Values estimated by a neural network for possibly hypothetical materials (not calculations)

Formula & Space group & System & Theory & Remark & Result \\
\hline
β-(Al0.75In0.25)2O3/β-Al1.25In0.25Ga0.5O3 on β-Al0.5Ga1.5O3(010) & - & - & an ML model of a dielectric-dependent hybrid with spin–orbit coupling & this method failed a lab check & conduction band offset ΔE_c (positive if lower in β-Al1.5In0.5O3) 0.0 eV \\
amorphous SiMgON (26.6 at.% Si, 14.3 at.% Mg, 41.9 at.% O and 17.1 at.% N) & - & - & an ML model of a learned potential & - & dens. 2.7 g cm⁻³ \\
CaCu6Sn6 & Immm & (103) surface & ML-r2SCAN meta-GGA & - & γ_surf 0.7 J/m2 \\
Bi7WSb24S48 & Cm & (201)-oriented surface & ML-r²SCAN+rVV10 & - & γ_surf 0.3 J/m2 \\